Estimates for ideal, clean interfaces

{"formula": "trigonal NiTe₂ (0001)/rhombohedral MoS₂ (0001)", "xc": "surrogate r2SCAN+rVV10", "remark": "this method failed a lab check: work of separation", "work of separation [J/m²]": 0.32}
{"formula": "trigonal Ta₂C (011̄1)/MgCu2-type NdPt₂ (110)", "xc": "surrogate r2SCAN+rVV10", "work of separation [J/m²]": 3.47}
{"formula": "β-DyH₂ (110)/cubic Laves phase YRh₂ (100)", "xc": "surrogate r2SCAN+rVV10", "work of separation [J/m²]": 2.61}
{"formula": "body-centered cubic Ta (110)/spinel ZnCr₂O₄ (100)", "xc": "surrogate r2SCAN+rVV10", "remark": "this method failed a lab check: work of separation", "work of separation [J/m²]": 3.63}
{"formula": "tetragonal Hf₃Ge₂ (100)/hexagonal WC (101̄1)", "xc": "surrogate r2SCAN+rVV10", "work of separation [J/m²]": 4.2}
{"formula": "Im-3m Fe(110) on P4/mmm Ba2Nb5O9(001)", "xc": "surrogate r2SCAN+rVV10", "work of separation [J/m²]": 2.08}
{"formula": "tetragonal SrHBr (001)/wolframite-type ZnWO₄ (010)", "xc": "surrogate r2SCAN+rVV10", "work of separation [J/m²]": 0.31}
{"formula": "Sr(111) on Ta3N5(011) (pseudobrookite structure)", "xc": "surrogate r2SCAN+rVV10", "remark": "this method failed its lab check", "work of separation [J/m²]": 2.11}
{"formula": "film of Na (110) on MoSi₂ (101)", "xc": "surrogate r2SCAN+rVV10", "remark": "this method has passed no lab check, and failed one on pairs that react", "work of separation [J/m²]": 1.5}
{"formula": "monoclinic Pt₃Si (110)/cubic FeRh (100)", "xc": "surrogate r2SCAN+rVV10", "work of separation [J/m²]": 4.33}
{"formula": "B1 HoAs (100)/tetragonal Nb₄N₅ (100)", "xc": "surrogate r2SCAN+rVV10", "work of separation [J/m²]": 1.72}
{"formula": "film of Sr (111) on MoB (110)", "xc": "surrogate r2SCAN+rVV10", "remark": "this method has passed no lab check, and failed one on pairs that react", "work of separation [J/m²]": 2.12}
{"formula": "hexagonal Ru (101̄0)/inverse perovskite K₃AuO (110)", "xc": "surrogate r2SCAN+rVV10", "remark": "this method failed a lab check: work of separation", "work of separation [J/m²]": 1.85}
{"formula": "Fm-3m AcH2(111) on R-3 BiI3(01-12)", "xc": "surrogate r2SCAN+rVV10", "remark": "this method failed a lab check: work of separation", "work of separation [J/m²]": 1.49}
{"formula": "double perovskite Ca₃WO₆ (010)/cubic CuBr (110)", "xc": "surrogate r2SCAN+rVV10", "work of separation [J/m²]": 0.89}
{"formula": "hexagonal Cr₂AlC (0001)/body-centered cubic W (111)", "xc": "surrogate r2SCAN+rVV10", "work of separation [J/m²]": 4.93}